Rough figures, taken from calculations and perturbed at random

1. diamond cubic Si in Fd-3m, Au on Si's site next to a vacancy of Si: approximate HSE06 binding energy of the complex (Fermi level in the middle of the gap, positive means attraction) 3.74 eV
2. InGaZnO4 in P2/m, Ga on Zn's site next to a vacancy of In, an ordered alloy: approximate HSE06 (remark: Ga_Zn–v_In(+2) can rearrange into a lower defect; the host may rearrange around Ga_Zn–v_In(+2); a lower state of Ga_Zn–v_In(+2) may be missing; Ga_Zn–v_In can rearrange into a lower defect; the host may rearrange around v_In(0)) binding energy of the complex (Ga_Zn[+] + v_In[0] + h⁺ ⇌ (Ga_Zn-v_In)[2+], positive means attraction) 0.08 eV
3. diamond-cubic Ge in Fd-3m, C on Ge's site next to interstitial F: approximate HSE06 binding energy of the complex (neutral pair from neutral constituents, positive means attraction) -0.15 eV
4. Si2N2O in Cmc21, (N_O + v_O) complex: approximate HSE06 binding energy of the complex (neutral pair from neutral constituents, positive means attraction) -0.45 eV
5. alpha-Al2O3 in R-3c, (Ga_Al + v_O) complex: approximate HSE06 binding energy of the complex (neutral pair from neutral constituents, positive means attraction) 1.28 eV
6. cubic Y2O3 in Ia-3, F on O's site next to Si on Y's site: approximate HSE06 binding energy of the complex (F_O[+] + Si_Y[−] ⇌ (F_O-Si_Y)[0], positive means attraction) 1.48 eV
7. α-quartz SiO2, (B_Si + Na_i) complex: approximate HSE06 binding energy of the complex (B_Si[0] + Na_i[+] ⇌ (B_Si-Na_i)[+], positive means attraction) 0.69 eV
8. MgO, (Na_Mg + Sc_Mg) complex: approximate HSE06 binding energy of the complex (Fermi level at the conduction band minimum, positive means attraction) 0.18 eV
9. HfZrO4 in Pc, (Al_Hf + Sc_Hf) complex, ordered alloy: approximate HSE06 (remark: the host may rearrange around Al_Hf–Sc_Hf(0)) binding energy of the complex (Al_Hf[0] + Sc_Hf[0] ⇌ (Al_Hf-Sc_Hf)[0], positive means attraction) 1.41 eV
10. rhombohedral LaAlO3, (Ca_La + N_O) complex: approximate HSE06 binding energy of the complex (Ca_La[0] + N_O[4+] ⇌ (Ca_La-N_O)[4+], positive means attraction) 2.27 eV
11. monoclinic HfO2 in P21/c, (C_O + F_i) complex: approximate HSE06 (remark: C_O–F_i can rearrange into a lower defect; F_i can rearrange into a lower defect) binding energy of the complex (C_O[+] + F_i[−] ⇌ (C_O-F_i)[0], positive means attraction) 1.7 eV
12. HfSiO4 in I41/amd, (v_O + H_i) complex: approximate HSE06 binding energy of the complex (neutral pair from neutral constituents, positive means attraction) 1.97 eV
13. 4H-SiC, (Be_Si + P_Si) complex: approximate HSE06 binding energy of the complex (Be_Si[−] + P_Si[+] ⇌ (Be_Si-P_Si)[0], positive means attraction) 0.77 eV
14. AlN, (Sc_Al + Sc_Al) complex: approximate HSE06 binding energy of the complex (Sc_Al[0] + Sc_Al[0] ⇌ (Sc_Al-Sc_Al)[0], positive means attraction) 0.27 eV
15. C in Fd-3m, (Ge_C + H_i) complex: approximate HSE06 binding energy of the complex (Ge_C[0] + H_i[+] ⇌ (Ge_C-H_i)[+], positive means attraction) 0.13 eV
16. m-ZrO2, (F_O + Ga_Zr) complex: approximate HSE06 binding energy of the complex (neutral pair from neutral constituents, positive means attraction) 4.74 eV
17. bixbyite In2O3 in Ia-3, (Ge_In + Ti_In) complex: approximate HSE06 binding energy of the complex (Ge_In[+] + Ti_In[+] ⇌ (Ge_In-Ti_In)[2+], positive means attraction) 0 eV
18. h-BN in P63/mmc, B on N's site next to interstitial H: approximate HSE06 binding energy of the complex (Fermi level at the conduction band minimum, positive means attraction) 0.13 eV
19. GaAs, (S_As + S_As) complex: approximate HSE06 (remark: the host may rearrange around S_As–S_As(0)) binding energy of the complex (S_As[+] + S_As[+] + 2 e⁻ ⇌ (S_As-S_As)[0], positive means attraction) 0 eV
20. wurtzite GaN in P63mc, As on N's site next to Ca on Ga's site: approximate HSE06 (remark: As_N–Ca_Ga can rearrange into a lower defect) binding energy of the complex (As_N[+] + Ca_Ga[+] ⇌ (As_N-Ca_Ga)[2+], positive means attraction) 1.85 eV
21. beta-Si3N4 in P63/m, (C_N + O_N) complex: approximate HSE06 (remark: the host may rearrange around O_N(0)) binding energy of the complex (neutral pair from neutral constituents, positive means attraction) 2.46 eV
22. ZrSiO4 in I41/amd, (F_O + H_i) complex: approximate HSE06 (remark: the host may rearrange around F_O(-1)) binding energy of the complex (Fermi level at the host's own trapped electron's level, positive means attraction) -0.03 eV
23. hexagonal La2O3 in P-3m1, (Ge_La + H_i) complex: approximate HSE06 (remark: some electrons of Ge_La–H_i(-3) may be the host's own; the host may rearrange around Ge_La–H_i(-3)) binding energy of the complex (Fermi level at the conduction band minimum, positive means attraction) -1.4 eV
24. β-Ga2O3, (Al_Ga + Zn_Ga) complex: approximate HSE06 binding energy of the complex (Al_Ga[0] + Zn_Ga[+] ⇌ (Al_Ga-Zn_Ga)[+], positive means attraction) 0.1 eV